{"compound": "Ti (0001) deposited on α-cristobalite-structured SiO2 (001)", "method": "ML-r2SCAN+rVV10 with HSE06 band edges", "electron barrier height [eV]": 2.7}